Surrogate-model predictions

When the VTc(100) [Pm-3m]/TbMg(100) [Pm-3m] interface is calculated with ML-predicted r2SCAN+rVV10, the work of separation is 3.48 J/m².